Estimated by a model fitted to DFT

h-BN, Re_B–V_N pair by surrogate HSE06 -> Eb for (Re_B–V_N)^- from Re_B^0 + V_N^- (positive if bound) 5.08 eV